Within ML-r²SCAN, MgCdS2 in Pmn21 is found to have an ionic permittivity of 3.01.
Within ML-r²SCAN shifted to the HSE06 gap, AlCa₂O₃F in P4/nmm is found to have a static electronic birefringence of 0.0191.
Within ML-r²SCAN, GaAg₂Ca in Pnma is found to have a transverse sound velocity of 2.03 km s⁻¹.
Within ML-r²SCAN+U, Zn3YCo2Sn8 in Pm is found to have an electronic density of states at the Fermi level N(E_F) of 0.348 per eV per atom.
Within ML-r²SCAN, Zn₂SnPdRh₂Ge in Imm2 is found to have a calculated density of 9.6 g/cc.
thortveitite-type Y₂Si₂O₇ (110) with a Sr (111) overlayer was studied in ML-r²SCAN+rVV10 (remark: this method failed a lab check), where its Young contact angle θ_Y equals 15 deg.
Within ML-r²SCAN, UCrCoO₆ in C222 is found to have a maximum local moment m_max of 2.37 Bohr magnetons.
Within ML-r²SCAN, BiSb₅As in I4̄ is found to have an imaginary dielectric function ε_2 (interband only) at 5 eV of 3.63.
Within ML-r²SCAN+rVV10, a film of ZrSi (010) on SnTe (110) is found to have an interface dipole potential of 0.08 eV.
Within ML-r²SCAN, HfRhPd2 in P4/mmm is found to have a transverse sound velocity of 2.67 km s⁻¹.
AgNi₅Se in P4/mmm was studied in ML-r²SCAN, where its Fermi-level DOS including spin-orbit effects equals 0.77 per eV per atom.
A neutral carbon vacancy in HfC in P6̄m2 was studied in ML-r²SCAN, where its change in total cell magnetization due to one vacancy equals -0.002 Bohr magnetons.
Within ML-r²SCAN+U+rVV10 and HSE06, LaOI in Pmmn is found to have a below-bandgap Fresnel reflectance of 0.111.
Within ML-r²SCAN, Mo₃Co₂Cr₃LaO₃ in P4/nmm is found to have a R at the reflectance dip of 49.3 %.
Within ML-r²SCAN, Na₃Se₂S in P6̄2m is found to have a calculated density of 2.91 g/cc.
Within ML-r²SCAN, Sc3OGe in R-3 is found to have a calculated density of 4.32 g/cc.